monoclinic TlBiP2S6 (space group No. 4) by ML-r²SCAN => largest harvesting figure 2.85 GPa
trigonal Sr2MgIn6 (space group No. 164) by ML-r²SCAN => volume 28.1 Å³/atom
In2BiTe3 (space group P21/m) by ML-r2SCAN+rVV10 => vibrational free energy (298 K) -78 meV/atom
Sr4OF6 (space group P63mc) by ML-r2SCAN+rVV10 shifted to the HSE06 gap => efficiency of an ideal solar cell 0.5 μm thick by direct absorption 0.0 %
orthorhombic Ag2ZnIn (space group No. 63) by ML-r²SCAN => vibrational free energy (600 K) -239 meV/atom
hexagonal LiTaTe2 (space group No. 194) by ML-r2SCAN+rVV10 shifted to the HSE06 gap => refractive index at long wavelengths 3.69
Ag(001)/ZrSi(111) (FeB type) stack by ML-r2SCAN+rVV10 => spacing 1.54 Å
orthorhombic Nb3Pd2Ir (space group No. 65) by ML-r²SCAN => daylight through a 10 nm film 17.2 %
monoclinic indium arsenate (space group No. 14) by ML-r2SCAN+U => vibrational free energy (50 K) 73.5 meV/atom
Mg(0001)/TiN(110) (rock salt type) stack by ML-r2SCAN+rVV10 (remark: this method failed a lab check) => contact angle 0 degrees
monoclinic ordered Hf1.5Ti1.5Mg2 (space group No. 12) by ML-r²SCAN => resistivity times mean free path along worst axis 49.2 ×10⁻¹⁶ Ω m²
orthorhombic InCoNi4 (space group No. 47) by ML-r²SCAN => elastic constant (C11) 269 GPa